Surrogate-model predictions

ML-predicted r2SCAN+rVV10 run on P4/mmm TiAlN2(110) [rock salt (100)] on P6/mmm TaB2(10-11) finished: work of separation W_sep = 1.6 J m-2
ML-predicted r2SCAN+rVV10 run on cubic Ir3Ge7(100) covered by rutile RuO2(110) finished: work of separation W_sep = 2.2 J m-2
ML-predicted r2SCAN+rVV10 run on delafossite PtCoO2(0001) covered by cubic LaRh2(111) finished: work of separation W_sep = 4.41 J m-2
ML-predicted r2SCAN+rVV10 run on Cd(0001) on CaCO3(10−14) (remark: this method failed a lab check: a work of adhesion's change between two substrates) finished: work of separation W_sep = 0.39 J m-2
ML-predicted r2SCAN+rVV10 run on rhombohedral RbTbSe2(10-14) covered by fcc Rh(111) (remark: this method failed a lab check: work of separation) finished: work of separation W_sep = 1.49 J m-2
ML-predicted r2SCAN+rVV10 run on P4/mmm TiAl(001) on R-3m GaGeTe(0001) (remark: this method failed a lab check: work of separation) finished: work of separation W_sep = 1.93 J m-2
ML-predicted r2SCAN+rVV10 run on Mo(110) on CaTiO3(001) (remark: this method failed a lab check: a work of adhesion's change between two substrates) finished: work of separation W_sep = 1.96 J m-2
ML-predicted r2SCAN+rVV10 run on α-SnWO4(010) covered by monoclinic Nb2O5(100) finished: work of separation W_sep = 0.74 J m-2
ML-predicted r2SCAN+rVV10 run on I-43d Y2C3(100) on Pnma CsPbBr3(010) (remark: this method failed a lab check: work of separation) finished: work of separation W_sep = 1.35 J m-2
ML-predicted r2SCAN+rVV10 run on hexagonal NbSi2(0001) covered by anti-ThCr2Si2-type La2BiO2(103) finished: work of separation W_sep = 1.71 J m-2
ML-predicted r2SCAN+rVV10 run on hexagonal Zr5Si3(10-10) covered by hexagonal NbN(10-11) finished: work of separation W_sep = 3.53 J m-2
ML-predicted r2SCAN+rVV10 run on cubic RbI(110) covered by orthorhombic OsP2(010) finished: work of separation W_sep = 0.47 J m-2
ML-predicted r2SCAN+rVV10 run on TaN(10-11) (P-6m2) covered by CsCl-type SmRh(110) finished: work of separation W_sep = 3.5 J m-2
ML-predicted r2SCAN+rVV10 run on hexagonal SrCuAs(11-20) covered by hexagonal YGa2(0001) (remark: this method failed a lab check: work of separation) finished: work of separation W_sep = 1.93 J m-2
ML-predicted r2SCAN+rVV10 run on cubic BaZrO3(100) covered by cubic CaS(100) finished: work of separation W_sep = 1.54 J m-2
ML-predicted r2SCAN+rVV10 run on tetragonal ThOSe(001) covered by monoclinic CuAl(10-1) (remark: this method failed a lab check: work of separation) finished: work of separation W_sep = 0.74 J m-2
ML-predicted r2SCAN+rVV10 run on orthorhombic Ge2ON2(110) covered by γ′-Cu3Al(100) (remark: this method failed a lab check: work of separation) finished: work of separation W_sep = 2.04 J m-2
ML-predicted r2SCAN+rVV10 run on trigonal CaCd2P2(10-11) covered by rhombohedral RbTbSe2(10-11) finished: work of separation W_sep = 0.59 J m-2
ML-predicted r2SCAN+rVV10 run on C15 YPt2(110) covered by 413 MAX phase AlTi4N3(0001) finished: work of separation W_sep = 4.38 J m-2
ML-predicted r2SCAN+rVV10 run on hcp Er(0001) covered by tetragonal NbAs(101) finished: work of separation W_sep = 3.7 J m-2
ML-predicted r2SCAN+rVV10 run on P-31m Ta2N(0001) on Pm-3m LaPd3(111) finished: work of separation W_sep = 3.88 J m-2
ML-predicted r2SCAN+rVV10 run on tetragonal GeO2(101) covered by rhombohedral MgCN2(01-12) finished: work of separation W_sep = 0.91 J m-2
ML-predicted r2SCAN+rVV10 run on chalcopyrite CuBS2(101) covered by cubic MgPd(100) (remark: this method failed a lab check: work of separation) finished: work of separation W_sep = 1.78 J m-2
ML-predicted r2SCAN+rVV10 run on Fm-3m Pt(100) on I41md TaAs(101) finished: work of separation W_sep = 4.52 J m-2